Approximate values from a learned model for known or invented materials (not simulated directly).

ML-r2SCAN+rVV10 run on amorphous Te0.54Ge0.4S0.06 (remark: a learned potential made the glass) finished: Young's modulus = 24.9 GPa
ML-DFT-r2SCAN run on amorphous Al0.75Ni0.13O0.06H0.06 (2.172 g/cm3) (remark: a learned potential made the glass) finished: total dielectric constant (electronic + ionic) = 14.4
ML-r2SCAN+rVV10 run on monoclinic Ir3SSb2 in C2/m, #12 finished: B0 = 167 GPa
ML-r2SCAN+rVV10 run on niobium phosphide (101) [I41md]/BaAgSb(0001) [P63/mmc] interface (remark: this method failed a lab check) finished: work of separation = 0.94 J/m²
ML-DFT-HSE06 run on monoclinic Bi8InO28Ta4Y3 in P2/m, #10 finished: estimated VBM–CBM gap = 3.29 eV
ML-r2SCAN+rVV10 run on triclinic Ba7HgRb2Sb8Zn3 in P-1, #2 finished: B0 = 28.9 GPa
ML-DFT-r2SCAN run on Ga5SnP in P4/mmm, (212) surface finished: work function = 4.26 eV
ML-DFT-r2SCAN run on a-Al2O3 with a Zn3V metal gate (remark: a learned potential made the glass) finished: ideal work of separation with unrelaxed surfaces = 0.82 J/m²
ML-DFT-r2SCAN run on film of Rh2Si on 3C-SiC(001) finished: interfacial energy σ = 1.39 J/m²
ML-r2SCAN+rVV10, quasi-harmonic to first order run on orthorhombic Cd2MgMnTe4 in Pnn2, #34 finished: average linear CTE at 300 K (r2SCAN) = 4.7 ppm/K
ML-DFT-r2SCAN run on film of tungsten mononitride on CdZnTe2(001) finished: interfacial energy σ = -0.62 J/m²
ML-r2SCAN+rVV10 with HSE06 band edges run on Zr(0001) on Li-ended LiAlO2(101) (γ-LiAlO2 structure) finished: electron Schottky barrier = 1.46 eV
ML-r2SCAN+rVV10 run on Cs4BiAs3Cl16 in Pbcn finished: enthalpy of formation = -1.47 eV atom⁻¹
ML-HSE06+SOC run on In0.375Ga0.625As0.8125Sb0.1875/magnesium selenide heterojunction (substrate: InP(001)) (remark: this method failed a lab check) finished: band offset CBM(MgSe) − CBM(In0.375Ga0.625As0.8125Sb0.1875) = 0.95 eV
ML-r2SCAN+rVV10 run on Sb in R-3m, dilute Zr solute finished: enthalpy of dissolution of the solute from its elemental form = 0.27 eV
ML-r2SCANh run on tetragonal Ga7P8Sc in P-4m2, #115 finished: εs = 11.1